Estimated by a model fitted to DFT

Formula, System, Theory, Fixed-charge binding energy (q = +3) [eV]
monoclinic HfO2, Na_Hf-Fe_i pair, estimated HSE06, 1.78